a-(Ta2O5)0.258(BaO)0.491(SiO2)0.189(ZrO2)0.063; ML-r2SCAN+rVV10 (remark: a learned potential made the glass); density: 6.08 g/cm³
a-Ge48Sb26Te20Se6 (at.%); ML-r2SCAN+rVV10 (remark: a learned potential made the glass); density: 5.58 g/cm³